Rough figures, taken from calculations and perturbed at random

compound & symmetry & case & functional & remark & result \\
\hline
SiC & P63mc & Ru migration by the interstitial mechanism, 4H, charge +2 & approximate r2SCAN & - & diffusion barrier (within the (0 0 1) plane) 3.49 eV \\
bulk 2H-MoS2 & - & C on S's site next to P on S's site & approximate HSE06 & C_S–P_S(-2) has its parts in two layers & binding energy of the -2 complex 0.03 eV \\
bixbyite Y2O3 & - & complex of substitutional F on the O site and F at a site normally held by O at nearest-neighbour separation & approximate HSE06 & - & binding energy of the pair in charge state +2 -0.12 eV \\
wurtzite GaN & - & oxygen substituting for nitrogen paired with tin in place of one gallium atom & approximate HSE06 & - & transition level above valence band (+2/0) 2.78 eV \\
hexagonal La2O3 & - & complex of the V_O defect and a single La vacancy at nearest-neighbour separation & approximate HSE06 & v_La–v_O(-5) may not be converged & reaction energy gain for v_La(-3) + v_O(-2) → v_La–v_O(-5) -0.68 eV \\
monoclinic ZrO2 & - & Hf occupying one Zr site directly beside a single Hf atom replacing Zr & approximate HSE06 & - & fixed-charge binding energy for Hf_Zr(0) + Hf_Zr(0) → Hf_Zr–Hf_Zr(0) -0.09 eV \\
diamond cubic Si & Fd-3m & one C atom in place of a host Si atom directly beside C substituting for Si & approximate HSE06 & - & binding energy of the -1 complex -0.56 eV \\
bulk hexagonal BN & - & vacancy left by a missing B atom directly beside substitutional Si on the B site & approximate HSE06 & Si_B–v_B(+1) has rearranged away from the named sites; v_B can rearrange into a lower defect & energy gain upon Si_B(+1) + v_B(0) → Si_B–v_B(+1) 2.07 eV \\